Estimates from a network trained on simulations for known or invented materials:

bilayer Sr2CuO2Br2 / ML-r2SCAN+rVV10 (remark: this method failed a lab check) / interlayer separation energy 0.30 J m-2
bilayer Sn(OH)2 / ML-r2SCAN+rVV10 (remark: this method failed a lab check) / interlayer separation energy 0.50 J m-2
bilayer of Ta<sub>3</sub>OI<sub>7</sub> / ML-r2SCAN+rVV10 (remark: this method failed a lab check) / interlayer separation energy 0.25 J m-2
bilayer of TaIrTe<sub>4</sub> / ML-r2SCAN+rVV10 (remark: this method failed a lab check) / interlayer separation energy 0.35 J m-2